Predictions of a model fitted to DFT

When triclinic Mo5Tc2Al4Nb3Ta (P1, #1) is calculated with ML-r2SCAN, the spin polarization P at the Fermi energy is 3 %.

We ran ML-r2SCAN on tetragonal AuMn4Zr5 (P4/mmm, #123) and found that its spin polarization P at the Fermi energy is -19 %.

We ran ML-r2SCAN+rVV10 on rhombohedral iridium disulphide (R3m, #160) and found that its spin polarization P at the Fermi energy is -6 %.

We ran ML-r2SCAN on orthorhombic ZrSc2Al3B4Mo14 (P2_12_12_1, #19) and found that its spin polarization P at the Fermi energy is -1 %.